Estimates, from a fitted model

Columns: ML-estimated Debye temperature [K]; ML-estimated enthalpy of formation [eV/atom]
KZnCl3 (potassium zinc chloride), 200, -1.82
CaSbPt, 243, -1.01
Cu2EuO4 (copper europium oxide), 376, -1.72
ZrTiVGaNi, 366, -0.44
intermetallic Zr1.37Ni2Sn1.63, 351, -0.63
intermetallic Y0.04Sc0.96SnAg, 304, -0.55
Li2Ir3B (lithium iridium boride), 297, -0.33
intermetallic In0.88Hg0.12, 107, -0.05